Calculated results with some random noise added

- m-HfO$_{2}$, nearest-neighbor N$_{\mathrm{O}}$–Li$_{\mathrm{i}}$ pair: approximate DFT-HSE06 (remark: N_O–Li_i(+6) may not be converged; N_O–Li_i(+5) may not be converged) (6+/5+) charge transition level above the VBM 0.72 eV